AlInN2 (100) [wurtzite (11-20)]/CuBSe2 (101) heterojunction / ML-r2SCAN+rVV10 with HSE06 band edges / valence offset (film less substrate): -1.17 eV
SiSe2 (010)/Ca4P2O (001) heterojunction, coincidence cell 2 / ML-r2SCAN+rVV10 with HSE06 band edges / valence offset (film less substrate): -1.97 eV
R-3c LaAlO3(01-12) on F-43m ZnTe(110) / ML-r2SCAN+rVV10 with HSE06 band edges / valence offset (film less substrate): -2.05 eV
Imma BaPbO3(121) on P4/ncc Sr3SiO5(101) / ML-r2SCAN+rVV10 with HSE06 band edges / valence offset (film less substrate): -0.03 eV
KLaO2 (0001)/CuGaS2 (103) heterojunction, coincidence cell 3 / ML-r2SCAN+rVV10 with HSE06 band edges / valence offset (film less substrate): 0.85 eV
Fm-3m CeO2(110) on P-6m2 InSe(0001) / ML-r2SCAN+rVV10 with HSE06 band edges / valence offset (film less substrate): -0.53 eV
LaAsTe (001)/InPO4 (010) heterojunction, coincidence cell 2 / ML-r2SCAN+rVV10 with HSE06 band edges / valence offset (film less substrate): 3.53 eV
rhombohedral BaTiO3 (11-20)/SnS2 (0001) heterojunction / ML-r2SCAN+rVV10 with HSE06 band edges / valence offset (film less substrate): 0.30 eV
ScN (100)/Bi2MgO6 (110) heterojunction / ML-r2SCAN+rVV10 with HSE06 band edges / valence offset (film less substrate): 1.51 eV
Fm-3m SrF2(110) on Cmcm MgTi2O5(001) / ML-r2SCAN+rVV10 with HSE06 band edges / valence offset (film less substrate): -2.64 eV
RbLaO2 (10-14)/MoSe2 (0001) heterojunction, coincidence cell 2 / ML-r2SCAN+rVV10 with HSE06 band edges / valence offset (film less substrate): 0.03 eV
NaYS2 (10-11)/monoclinic Ga2O3 (100) heterojunction / ML-r2SCAN+rVV10 with HSE06 band edges / valence offset (film less substrate): 2.00 eV
P63/mmc MoSe2(0001) on Pnma BaI2(101) / ML-r2SCAN+rVV10 with HSE06 band edges / valence offset (film less substrate): 1.07 eV
Cu2O (111)/Rb2PtC2 (11-20) heterojunction / ML-r2SCAN+rVV10 with HSE06 band edges / valence offset (film less substrate): -0.43 eV
CaZn2As2 (0001)/ferroelectric orthorhombic HfO2 (210) heterojunction / ML-r2SCAN+rVV10 with HSE06 band edges / valence offset (film less substrate): 3.76 eV
C2/c MgGeO3(110) on P21/m TiS3(001) / ML-r2SCAN+rVV10 with HSE06 band edges / valence offset (film less substrate): -1.94 eV